## CaTi3Al3SnHg (Cm)
ML-r2SCAN results
K_0: 87 GPa

## Ru2ZrY (Fm-3m, #225), (110) surface
ML-r2SCAN+U results
work function φ: 3.8 eV

## Cu2UO2(AsO4)2 (C2/m)
ML-r2SCAN and HSE06 results
total (electronic + ionic) dielectric constant: 8

## In0.1875Al0.6875Ga0.125As/Ge on GaAs(001)
ML-HSE06 + spin-orbit coupling results
remark: this method failed a lab check
CBO (Ge relative to In0.1875Al0.6875Ga0.125As): -0.2 eV

## β-Zr2N2S (0001) deposited on rhombohedral MgPdF6 (0001)
ML-r2SCAN+rVV10 with HSE06 band edges results
VBO (Zr2N2S relative to MgPdF6): 3.4 eV

## monolayer MoSSe (S side down) on VTe2
ML-r2SCAN+rVV10 results
unrelaxed interfacial cleavage energy: 0.3 J/m²

## KNa3GeNb2TeO12 (C2/m, #12)
ML-r2SCAN results
average electron effective mass: 1.0 m0

## NiSrF4 (Cmcm, #63), (011) surface, from the bulk band edges
ML-HSE06 results
VBM depth below vacuum: 8.4 eV

## W3Hf (P4/mmm, #123)
ML-r2SCAN results
room-temperature resistivity: 10 μΩ-cm

## Ca3Y3Cu3As4Se10S5 (C2/c), at 300 K
ML-r2SCAN results
isotope-pure lattice thermal conductivity (LTC): 0.6 W m-1 K-1

## PbI2 monolayer/PtTe interface
ML-r2SCAN+rVV10 with HSE06 band edges results
remark: this method failed a lab check
n-type Schottky barrier height: 0.6 eV

## amorphous As22Ge14Si7Te50Se7
ML-HSE06 results
remark: a learned potential made the glass
predicted band gap excluding tail states: 1.5 eV

## Zr (I4/mmm, #139), single cobalt impurity atom
ML-r2SCAN results
dissolution energy from the elemental solute: 0.7 eV

## YAl3 (P63/mmc)
ML-r2SCAN results
K_0: 80 GPa

## AlO1.71Be0.19 deposited on MoS2 monolayer
ML-r2SCAN with hybrid band edges results
remark: a learned potential made the glass; this method failed a lab check
conduction band offset (CBO, barrier for electrons): 2.4 eV

## NbVFe (Imma)
ML-r2SCAN results
plasma frequency: 3.2 eV